Estimated by a model fitted to DFT

Task: estimate the surrogate r2SCAN+rVV10 result for tetragonal MoSi2(001) on tetragonal Nb3Si2(100).
Answer: W_sep 3.7 J/m²

Task: estimate the surrogate r2SCAN+rVV10 result for tetragonal Sn(110) on trigonal SiTe2(10-10).
Answer: W_sep 0.6 J/m²

Q: What does surrogate r2SCAN+rVV10 give for orthorhombic Ca2SnO4(010) on cubic Tl2PtCl6(111)?
A: The W_sep is 0.7 J/m².

Task: estimate the surrogate r2SCAN+rVV10 result for hexagonal Ti3Se4(10-10) on hexagonal VB2(10-12).
Answer: W_sep 2.1 J/m²

Q: What does surrogate r2SCAN+rVV10 give for monoclinic NbSb2(20-1) on rhombohedral BaSnF6(10-10) (remark: this method failed a lab check: work of separation)?
A: The W_sep is 0.3 J/m².

Q: What does surrogate r2SCAN+rVV10 give for cubic SrMg(111) on cubic Mo3Si(100)?
A: The W_sep is 2.4 J/m².

Task: estimate the surrogate r2SCAN+rVV10 result for cubic HfRu(100) on hexagonal MoSe2(0001) (remark: this method failed a lab check: work of separation).
Answer: W_sep 1.8 J/m²

Q: What does surrogate r2SCAN+rVV10 give for Ce(001) bonded to wolframite-type ZnWO4(010) (remark: this method failed a lab check: a work of adhesion's change between two substrates)?
A: The W_sep is 2.4 J/m².